Estimates from a network trained on simulations (not first-principles results):

We ran ML-r2SCAN+rVV10 on LaMg₃As₃ (lanthanum magnesium arsenide) (space group R3̄, no. 148) (remark: without LO-TO splitting) and found that its highest zone-center phonon frequency is 301 cm-1. We ran ML-r2SCAN+rVV10 on GaAl₇Sb₈ (gallium aluminum antimonide) (space group P3̄1m, no. 162) (remark: without LO-TO splitting) and found that its highest zone-center phonon frequency is 328 cm-1. When KSbTe₂ (space group Fd3̄m, no. 227) is calculated with ML-r2SCAN meta-GGA (remark: without LO-TO splitting), the highest zone-center phonon frequency is 144 cm-1. We ran ML-PBEsol+U on PrCu₂F₈ (praseodymium copper fluoride) (space group C2, no. 5) (remark: without LO-TO splitting) and found that its highest zone-center phonon frequency is 557 cm-1. When Cs₂Mg₃SnN₄ (cesium magnesium tin nitride) (space group Cm, no. 8) is calculated with ML-HSEsol (remark: without LO-TO splitting), the highest zone-center phonon frequency is 638 cm-1. When Rb₂Li₁₄Pb₃S₁₄ (rubidium lithium lead sulfide) (space group Immm, no. 71) is calculated with ML-r2SCAN meta-GGA (remark: without LO-TO splitting), the highest zone-center phonon frequency is 448 cm-1. We ran ML-r2SCAN+U on LiMnPdF₆ (lithium manganese palladium fluoride) (space group P4₂nm, no. 102) (remark: without LO-TO splitting) and found that its highest zone-center phonon frequency is 560 cm-1. When K₂RhF₅ (potassium rhodium fluoride) (space group Cmcm, no. 63) is calculated with ML-r2SCAN meta-GGA (remark: without LO-TO splitting), the highest zone-center phonon frequency is 577 cm-1. When TeS₂ (tellurium disulfide) (space group P1, no. 1) is calculated with ML-r2SCAN+rVV10 (remark: without LO-TO splitting), the highest zone-center phonon frequency is 420 cm-1. We ran ML-r2SCAN meta-GGA on Cu₂ScSe₃ (copper scandium selenide) (space group C2/m, no. 12) (remark: without LO-TO splitting) and found that its highest zone-center phonon frequency is 275 cm-1. We ran ML-r2SCAN meta-GGA on ZnGaPS (space group Pmm2, no. 25) (remark: without LO-TO splitting) and found that its highest zone-center phonon frequency is 384 cm-1. We ran ML-r2SCAN+U on ZnFeF₅ (zinc iron fluoride) (space group C2/c, no. 15) (remark: without LO-TO splitting) and found that its highest zone-center phonon frequency is 618 cm-1. When Na₂ZnTe₂ (sodium zinc telluride) (space group Ibam, no. 72) is calculated with ML-r2SCAN+rVV10 (remark: without LO-TO splitting), the highest zone-center phonon frequency is 203 cm-1. When YF₃ (yttrium fluoride) (space group Pnma, no. 62) is calculated with ML-r2SCAN meta-GGA (remark: without LO-TO splitting), the highest zone-center phonon frequency is 491 cm-1. When ScCoAg (space group Pnma) is calculated with ML-r2SCAN meta-GGA (remark: without LO-TO splitting), the highest zone-center phonon frequency is 266 cm-1. When Ac₃TaO₇ (actinium tantalum oxide) (space group P2₁, no. 4) is calculated with ML-r2SCAN meta-GGA (remark: without LO-TO splitting), the highest zone-center phonon frequency is 780 cm-1. When Na2ZnGe (space group F-43m) is calculated with ML-r2SCAN meta-GGA (remark: without LO-TO splitting), the highest zone-center phonon frequency is 230 cm-1. We ran ML-r2SCAN meta-GGA on LiPdIrF₆ (lithium palladium iridium fluoride) (space group P3̄1c, no. 163) (remark: without LO-TO splitting) and found that its highest zone-center phonon frequency is 550 cm-1. We ran ML-r2SCAN+U on Gd2Ti6Cr4Se2O27 (space group C2/c) (remark: without LO-TO splitting) and found that its highest zone-center phonon frequency is 874 cm-1. We ran ML-HSE06 hybrid DFT on Ca₂Ti₇O₁₆ (calcium titanium oxide) (space group P4̄b2, no. 117) (remark: without LO-TO splitting) and found that its highest zone-center phonon frequency is 910 cm-1. When BaAcCrMo₂O₇ (space group Cmce, no. 64) is calculated with ML-PBEsol+U (remark: without LO-TO splitting), the highest zone-center phonon frequency is 729 cm-1. When K₂CuAuS₄ (potassium copper gold sulfide) (space group C2/c, no. 15) is calculated with ML-r2SCAN+rVV10 (remark: without LO-TO splitting), the highest zone-center phonon frequency is 420 cm-1. We ran ML-r2SCAN meta-GGA on ErNbO₄ (erbium niobate) (space group I4₁/amd, no. 141) (remark: without LO-TO splitting) and found that its highest zone-center phonon frequency is 888 cm-1. When Ga₂SbAs₃ (space group Cmc2₁, no. 36) is calculated with ML-r2SCAN+rVV10 (remark: without LO-TO splitting), the highest zone-center phonon frequency is 262 cm-1. When LaInO₃ (lanthanum indate) (space group Pnma, no. 62) is calculated with ML-r2SCAN meta-GGA (remark: without LO-TO splitting), the highest zone-center phonon frequency is 624 cm-1. When HfTiO4 (space group P21212) is calculated with ML-r2SCAN meta-GGA (remark: without LO-TO splitting), the highest zone-center phonon frequency is 812 cm-1. When Ra2MgIrO6 (space group P21/c) is calculated with ML-r2SCAN meta-GGA (remark: without LO-TO splitting), the highest zone-center phonon frequency is 735 cm-1. When Ca2AgHg2SeF5 (space group P-1) is calculated with ML-r2SCAN meta-GGA (remark: without LO-TO splitting), the highest zone-center phonon frequency is 394 cm-1. When YGaO₃ (yttrium gallium oxide) (space group Pnma, no. 62) is calculated with ML-r2SCAN meta-GGA (remark: without LO-TO splitting), the highest zone-center phonon frequency is 675 cm-1. We ran ML-r2SCAN meta-GGA on BiPtO₂ (bismuth platinum oxide) (space group Cmcm, no. 63) (remark: without LO-TO splitting) and found that its highest zone-center phonon frequency is 603 cm-1. When Ca₂ScMoO₆ (calcium scandium molybdenum oxide) (space group P2₁/c, no. 14) is calculated with ML-r2SCAN+U (remark: without LO-TO splitting), the highest zone-center phonon frequency is 787 cm-1. We ran ML-r2SCAN+rVV10 on La₂HfO₅ (lanthanum hafnium oxide) (space group Pnma, no. 62) (remark: without LO-TO splitting) and found that its highest zone-center phonon frequency is 737 cm-1.